# A fitted model's guesses (not simulated directly)

With ML-r2SCAN with HSE06 band edges, we obtain for I on O's site in Y2O2(O2) in C2/m (remark: further charges may be stable) a transition level above valence band (+1/0) of 2.54 eV.
Calculations on the V_O defect in Hg2Mo2O7 in P2/c, no. 13 with ML-r2SCAN with HSE06 band edges (remark: further charges may be stable) yield a transition level above valence band (+1/0) of 2.47 eV.
Calculations on Zn vacancy in ZnSnAsP in I212121 with ML-HSE (remark: further charges may be stable) yield a transition level above valence band (+1/0) of 0.36 eV.
With ML-DD-RSH-CAM, we obtain for Si on Ga's site in MgGa2GeN4 in I-42m (remark: further charges may be stable) a transition level above valence band (+1/0) of 4.04 eV.